A fitted model's guesses for materials that may not exist (not first-principles results):

Task: estimate the ML-r2SCAN result for Ni₃MoN₄ in Pmn2₁, no. 31 (remark: without LO-TO splitting).
Answer: highest Γ-point phonon frequency 838 cm⁻¹